# Neural-network predictions for materials that may not exist

formula, space group, functional, onset of direct absorption at 1 per μm [eV]
CsSr4YAs4, "Cc, no. 9", ML-r2SCAN shifted to the HSE06 gap, 2.00
Ba6Ac2Sc2W3O21, "P1, no. 1", ML-r2SCAN shifted to the HSE06 gap, 4.46
Sb2N2S3F12, "C2, no. 5", ML-r2SCAN shifted to the HSE06 gap, 3.80
KTlCu2Br8, "R-3, no. 148", ML-r2SCAN+rVV10 shifted to the HSE06 gap, 1.43
Ba2CrLi5S6, C2/m, ML-r2SCAN+rVV10 shifted to the HSE06 gap, 2.87
CsTl2UCl6, R3, ML-r2SCAN+rVV10 shifted to the HSE06 gap, 3.01
KSb2, C2/m, ML-r2SCAN+rVV10 shifted to the HSE06 gap, 1.08
K4Ta5Nb2Ga3O24, "Ima2, no. 46", ML-r2SCAN shifted to the HSE06 gap, 4.81
Ca2InNbO6, P21/c, ML-r2SCAN shifted to the HSE06 gap, 5.39
C12H14AgF6N6Ga, "C2/c, no. 15", ML-r2SCAN+rVV10 shifted to the HSE06 gap, 3.68
Ag2NiInCl7, "Imma, no. 74", ML-r2SCAN+U shifted to the HSE06 gap, 3.69
C10H10Cl2HgN6O2, P-1, ML-r2SCAN+rVV10 shifted to the HSE06 gap, 3.46
NaLi2As, "Fm-3m, no. 225", ML-r2SCAN+rVV10 shifted to the HSE06 gap, 2.39
YRhTe, "Pa-3, no. 205", ML-r2SCAN shifted to the HSE06 gap, 0.83
RbAlF4 (rubidium tetrafluoroaluminate), "Pmmn, no. 59", ML-r2SCAN shifted to the HSE06 gap, 9.67
Bi2SrF8, C2/m, ML-r2SCAN+U shifted to the HSE06 gap, 6.22
Sr2CeCdS5, "C2/m, no. 12", ML-r2SCAN+rVV10 shifted to the HSE06 gap, 2.32
Na3ScP2O6, "C2/m, no. 12", ML-r2SCAN+U shifted to the HSE06 gap, 4.49
Ba2Ti3Ta4O18, "P21/c, no. 14", ML-r2SCAN shifted to the HSE06 gap, 4.63
Bi4S3Se3, "R3m, no. 160", ML-r2SCAN+rVV10 shifted to the HSE06 gap, 1.32
Ca10H10Br2HgN6O2, "P21, no. 4", ML-r2SCAN+rVV10 shifted to the HSE06 gap, 3.50
CdSnTiO5, "C2/c, no. 15", ML-r2SCAN shifted to the HSE06 gap, 4.23
Be2SrSe3, "Fddd, no. 70", ML-r2SCAN+rVV10 shifted to the HSE06 gap, 3.90
Cs2FrScAs2, "Ibam, no. 72", ML-r2SCAN+rVV10 shifted to the HSE06 gap, 1.86
Ti7Cl16, "P21/c, no. 14", ML-r2SCAN+U+rVV10 shifted to the HSE06 gap, 1.16
Rb2Sc2HfO6, C2/m, ML-r2SCAN+rVV10 shifted to the HSE06 gap, 5.94
C7H6Te2S, "P21/m, no. 11", ML-r2SCAN+rVV10 shifted to the HSE06 gap, 2.05
Ba2HgUS6, "C2/m, no. 12", ML-r2SCAN+rVV10 shifted to the HSE06 gap, 2.31
CeH2S, Pmmn, ML-r2SCAN shifted to the HSE06 gap, 1.85
C14H12ClN3OSe, "P-1, no. 2", ML-r2SCAN+rVV10 shifted to the HSE06 gap, 3.09
KRbSiSe2S2, P-1, ML-r2SCAN+rVV10 shifted to the HSE06 gap, 3.29
BaCu2MgF8, "I422, no. 97", ML-r2SCAN shifted to the HSE06 gap, 5.53